Estimates, from a fitted model

# ML-estimated average atomic volume [Å³]; ML-estimated temperature of fusion [kelvins]; ML-estimated enthalpy of formation ΔH_f [eV atom⁻¹]
LaGe3, 21.6, 1374, -0.58
CsNd$_{3}$Al$_{6}$O$_{14}$, 12.64, 2008, -3.50
Sc$_{2}$Ni$_{2}$Sn$_{0.97}$Sb$_{0.03}$, 17.03, 1473, -0.62
VRh$_{2}$, 13.61, 1804, -0.32
CdMoF6, 15.15, 882, -2.57
Ba9Hf3Ge2Se19, 29.6, 1528, -1.79
SnS$_{6}$Au$_{2}$C$_{6}$N$_{4}$, 21.6, 567, 0.21
Ca$_{2}$InGeN, 21.4, 1330, -0.75
Cu$_{2}$H$_{2}$C$_{2}$Br$_{2}$O$_{3}$, 14.84, 525, -0.65
olivine Fe$_{2}$GeS$_{4}$, 18.89, 1323, -0.52
MgNi$_{4}$As$_{2}$, 13.46, 1303, -0.41
Fe$_{2}$C$_{15}$Br$_{2}$N$_{8}$O, 18.55, 659, 0.29
KFe3P3O12, 12.69, 1327, -2.26
Si$_{8}$AsH$_{20}$Br$_{8}$N$_{2}$, 17.84, 346, -0.42
Pr$_{7}$O$_{6}$Cl$_{9}$, 20.1, 1625, -3.37
BaCuO$_{2}$, 16.12, 1649, -1.87
Cs$_{5}$Mo$_{8}$VH$_{6}$O$_{32}$ (Cmcm, No. 63), 16.07, 867, -1.96
Ca$_{2}$CS$_{2}$O$_{6}$, 13.71, 1029, -2.14
GaAg$_{2}$, 16.64, 790, -0.05
Na$_{3}$Ca$_{3}$InAs$_{4}$, 25.8, 1347, -0.89
CuH$_{12}$C$_{2}$Br$_{4}$N$_{2}$O, 12.52, 445, -0.49
Hf0.1Ti0.9Be2, 11.47, 1846, -0.26
Cs$_{2}$Sn$_{3}$H$_{16}$C$_{4}$S$_{8}$N$_{4}$ (Cmce, No. 64), 16.43, 540, -0.30
Ho$_{2}$Ir$_{5}$O$_{13}$ (P$\bar{1}$, No. 2), 11.74, 1812, -1.63